1. film of R-3c Fe2O3(0001) on Fd-3m Si(111): ML-r2SCAN+rVV10 (remark: this method failed a lab check) work of separation 2.31 J/m²
2. rhombohedral Mg2Ir3B (0001) (#166): ML-r2SCAN adsorption energy of F by r2SCAN -1.19 eV
3. Si0.96Sr0.04Ox glass: ML-r2SCAN (remark: a learned potential made the glass) predicted gap with tail states 4.79 eV
4. La2Ag2In (P4/mbm): ML-r2SCAN+rVV10 shear modulus 21.0 GPa